Machine-learning estimates, not calculations

When WS2 (0001) (P63/mmc) with a RbNdSe2 (0001) (R-3m) overlayer is calculated with ML-predicted r²SCAN+rVV10, the ideal work of separation (W_sep) is 0.29 J/m^2. When BaCu2O2 (001) (I41/amd) with a Li3TaO4 (001) (C2/c) overlayer is calculated with ML-predicted r²SCAN+rVV10, the ideal work of separation (W_sep) is 1.2 J/m^2. We ran ML-predicted r²SCAN+rVV10 on KCl (110) (Fm-3m) with a Pb (100) (Fm-3m) overlayer (remark: this method failed a lab check: work of separation) and found that its ideal work of separation (W_sep) is 0.26 J/m^2. When P42/mbc SeO2(100) on R-3m NaYS2(0001) is calculated with ML-predicted r²SCAN+rVV10, the ideal work of separation (W_sep) is 0.51 J/m^2. When the RuAl (110)/W2B (101) interface is calculated with ML-predicted r²SCAN+rVV10 (remark: this method has passed no lab check, and failed one on pairs that react), the separation work is 4.78 J/m^2. We ran ML-predicted r²SCAN+rVV10 on CuInS2 (101) (I-42d) with a Sr2TiO4 (110) (I4/mmm) overlayer and found that its ideal work of separation (W_sep) is 1.17 J/m^2. When Im-3m Ra(100) on P63mc GaN(10-10) is calculated with ML-predicted r²SCAN+rVV10 (remark: this method failed a lab check: work of separation), the ideal work of separation (W_sep) is 1.46 J/m^2. We ran ML-predicted r²SCAN+rVV10 on Fd-3m Bi2Ru2O7(100) on I4/mmm TiGa3(001) and found that its ideal work of separation (W_sep) is 2.57 J/m^2. When Ba2ZnN2 (001) (I4/mmm) with a ScSe (100) (Fm-3m) overlayer is calculated with ML-predicted r²SCAN+rVV10 (remark: this method failed a lab check: work of separation), the ideal work of separation (W_sep) is 0.76 J/m^2. We ran ML-predicted r²SCAN+rVV10 on Ti3InN (100) (Pm-3m) with an Ir (110) (Fm-3m) overlayer and found that its ideal work of separation (W_sep) is 5.29 J/m^2. We ran ML-predicted r²SCAN+rVV10 on Fm-3m Ag(111) on Pnma LaGaO3(110) (remark: this method failed a lab check: work of separation) and found that its ideal work of separation (W_sep) is 0.6 J/m^2. When PdCu3 (100) (Pm-3m) with a Ho (10-10) (P63/mmc) overlayer is calculated with ML-predicted r²SCAN+rVV10, the ideal work of separation (W_sep) is 3.54 J/m^2.